Pt and Se on each other's sites in MgSePt [Pnma] (charge: 0) was studied in ML-r2SCAN meta-GGA, where its defect formation energy E_form of a closely spaced antisite pair equals 2.14 eV.

Al₃Pd₂IrY₃ [P6̄2m, No. 189] was studied in ML-r2SCAN meta-GGA, where its E_form equals -0.93 eV atom⁻¹.

Within ML-r²SCAN+rVV10, Zn9PdTe14 [P-3m1] is found to have a rigidity modulus of 16.5 GPa.

Within ML-r2SCAN meta-GGA, ZnO(0001) with an AuSn overlayer is found to have a specific interfacial energy of 0.92 J m⁻².

Within ML-r2SCAN meta-GGA, SnGaSbO₆ [Cmmm, No. 65] (remark: without LO-TO splitting) is found to have a highest optical phonon frequency at Γ of 790 1/cm.

the GaAsSb (93.75% Sb)/AlGaP (37.5% Al) interface on GaAs(001) was studied in ML-HSE06+SOC (remark: this method failed a lab check), where its VBM of GaAs₀.₀₆₂₅Sb₀.₉₃₇₅ relative to Al₀.₃₇₅Ga₀.₆₂₅P equals 1.58 eV.

Ni₈Zr₃Sc₅ [R3̄m, No. 166] was studied in ML-DFT (PBEsol), where its rigidity modulus equals 42.9 GPa.

Cd₃La₄Ge₉Te₁₂ [Cmmm, No. 65] was studied in ML-r²SCAN+rVV10, where its E_form equals -0.66 eV atom⁻¹.